Estimated by a model fitted to DFT

[estimated HSE06] wurtzite GaN, F on N's site next to interstitial Cr: complex binding energy for total charge +5 = -2.42 eV
[ML-estimated HSE06] silicon, Na_i-Si_i pair (remark: shallow levels aren't counted): E(+3/+1) − E_VBM = 0.16 eV